IrPt9Cu2 [P4/mmm] by ML-DFT (r2SCAN) → estimated band gap Eg 0.0 eV
Sc16Fe15Ag6Ru3 [P4/mbm] by ML-DFT (r2SCAN) → estimated band gap Eg 0.0 eV
YHSe [P-6m2] by ML-DFT (r2SCAN) → estimated band gap Eg 2.1 eV
Li2In2TeS3 [C2] by ML-r²SCAN+rVV10 → estimated band gap Eg 2.3 eV
K2BaPa2O7 [I4/mmm] by ML-DFT (r2SCAN) → estimated band gap Eg 3.5 eV
Sc4Ag3Ir3PdRu3 [Pmmm] by ML-DFT (r2SCAN) → estimated band gap Eg 0.0 eV
La2RuRh3Bi4 [P-4m2] by ML-DFT (r2SCAN) → estimated band gap Eg 0.0 eV
C9H13F3Nb2O [P-1] by ML-r²SCAN+rVV10 → estimated band gap Eg 2.3 eV
HfNiRhIr [Pmmm] by ML-DFT (r2SCAN) → estimated band gap Eg 0.0 eV
RbUNbH2Br11 [C2/c] by ML-r²SCAN+rVV10 → estimated band gap Eg 1.1 eV
C3H9Al3NO14P3 [Cc] by ML-r²SCAN+rVV10 → estimated band gap Eg 5.5 eV
MnGeAs4Se4 [P-4m2] by ML-DFT (r2SCAN) → estimated band gap Eg 0.3 eV